Estimates for ideal, clean interfaces

Calculations on Pm-3m MgAg(110) on P-62m TaN(10-11) with ML-r²SCAN+rVV10 yield a work of separation of 2.2 J/m2.